{"compound": "TlCuSe", "space_group": "P-1", "method": "ML-r2SCAN", "estimated band gap [eV]": 0.34}
{"compound": "H-terminated diamond (100) covered by VAu₂", "method": "ML-r²SCAN with HSE06 band edges", "remark": "this method failed a lab check", "barrier height ΦBn [eV]": 4.91}
{"compound": "(100) ThRh₂P₂ surface", "space_group": "Pnma", "method": "ML-r2SCAN", "electron work function [eV]": 3.87}
{"compound": "(101̄1) K₂Na₂SrSbAs surface", "space_group": "R3m", "method": "ML-r2SCAN", "surface energy per unit area [J/m2]": 0.35}
{"compound": "Nb2Fe2MoPd2W", "space_group": "Pmm2", "method": "ML-r2SCAN", "estimated band gap [eV]": 0.00}
{"compound": "(110) Hf₂Mg₂CuIr₂Pd surface", "space_group": "P4/mmm", "method": "ML-r2SCAN", "surface energy per unit area [J/m2]": 1.67}
{"compound": "junction between Al₀.₅₆₂₅Ga₀.₄₃₇₅Sb and In₀.₅Al₀.₅As₀.₆₈₇₅Sb₀.₃₁₂₅ on ZnTe(001)", "method": "ML-HSE06+SOC", "remark": "this method failed a lab check", "valence band lineup (Al₀.₅₆₂₅Ga₀.₄₃₇₅Sb measured from In₀.₅Al₀.₅As₀.₆₈₇₅Sb₀.₃₁₂₅) [eV]": 0.38}
{"compound": "BaSb₂O₆ (112̄0)/MgTa₂O₆ (100) junction", "method": "ML-r²SCAN+rVV10", "remark": "this method failed a lab check", "ideal work of separation (W_sep) [J/m2]": 1.53}
{"compound": "HfCuO3", "space_group": "Amm2", "method": "ML-HSE06", "estimated band gap [eV]": 3.20}
{"compound": "FrNiGaF₆", "space_group": "Imma", "method": "ML-r2SCAN", "effective mass of a hole (m*h) [mₑ]": 7.7}
{"compound": "glassy SiO₂–Al₂O₃–TiO₂–MgO (63 mol% SiO₂, 10.5 mol% Al₂O₃, 14.4 mol% TiO₂, 12.2 mol% MgO)", "method": "ML-r²SCAN+rVV10", "remark": "a learned potential made the glass", "modulus of elasticity in tension [GPa]": 81}
{"compound": "FeCo₆Ni₃", "space_group": "P4/mmm", "method": "ML-r2SCAN", "free-carrier plasma frequency [eV]": 6.57}
{"compound": "(112̄0) HfZrCO surface", "space_group": "P3̄m1", "method": "ML-r2SCAN", "electron work function [eV]": 3.27}
{"compound": "junction between Ga and Si₀.₈₄₃₇₅Ge₀.₁₅₆₂₅ on Ge(110)", "method": "ML-HSE06+SOC", "remark": "this method failed a lab check", "valence band lineup (Ga measured from Si₀.₈₄₃₇₅Ge₀.₁₅₆₂₅) [eV]": 0.18}
{"compound": "BiSn2Ni", "space_group": "I4/mmm", "method": "ML-r2SCAN", "modulus of rigidity (G) [GPa]": 20.7}
{"compound": "amorphous Hf83Cu17 oxynitride with 6% N", "method": "ML-r2SCAN", "remark": "a learned potential made the glass", "static k value": 19.7}